Machine-learning estimates, not calculations

- orthorhombic V6Si5 (110) on a MAX-phase Zr2InN (0001) substrate: ML-estimated r²SCAN+rVV10 work of separation 4.1 J/m²